Approximate values from a learned model for real and hypothetical materials (not first-principles results):

compound  symmetry  method  Poisson ratio
HfTcTe2S2  No. 187  ML-r2SCAN+rVV10  0.248
Y2IrMn4Ge2  I4/mmm  ML-r²SCAN  0.243
Ba10ZrCu11Ru4O26  No. 4  ML-r²SCAN  0.336
HfTaAl4 intermetallic  No. 216  ML-r²SCAN  0.212
ruthenium cobalt antimonide (Ru4CoSb3)  No. 123  ML-r²SCAN  0.310
SrPt2SiAs  No. 107  ML-r²SCAN  0.355
calcium platinum germanide (Ca3Pt8Ge)  No. 160  ML-r²SCAN  0.336
Ho3Mg6In15Ni5 intermetallic  No. 1  ML-r²SCAN  0.289
Rb3Zr2TiBi3P3  I4/mmm  ML-r²SCAN  0.272
LaNiRhB2C  No. 119  ML-r²SCAN  0.323
Sr2CuAu intermetallic  No. 26  ML-r²SCAN  0.287
SrAl9Ga2Sn intermetallic  No. 149  ML-r²SCAN  0.336
VSrCoGa intermetallic  No. 215  ML-r²SCAN  0.298
La2PdAu3Ga4 intermetallic  No. 115  ML-r²SCAN  0.364
La9HfIn2  P4/mmm  ML-r²SCAN  0.258
Mg10TiRu4O20  Fmm2  ML-r²SCAN  0.287
CaMn3AlRh3 intermetallic  No. 160  ML-r²SCAN  0.293
samarium platinum hydride (SmPtH3)  No. 221  ML-r²SCAN  0.348
La8Lu3Ga2Ru6Au  No. 2  ML-r²SCAN  0.341
barium strontium germanide (BaSrGe)  No. 10  ML-r²SCAN  0.271
Sc3Hf3RhTe2  Amm2  ML-r²SCAN  0.279
CaNi3Zn9  C2/m  ML-r²SCAN  0.323
Mg14Ta6Al35Mo3  P63/mmc  ML-r²SCAN  0.228
niobium nickel telluride (Nb2NiTe6)  No. 12  ML-r2SCAN+rVV10  0.287